Machine-learning estimates, not calculations

CaF2, Pt atom at an interstitial site in charge state +2, fluorite-type; estimated r2SCAN; migration energy 2.07 eV